Neural-network predictions for possibly hypothetical materials.

trigonal MgZrCu<sub>3</sub>(10-12) surface [P3m1, No. 156] by ML-r2SCAN => work function 3.90 eV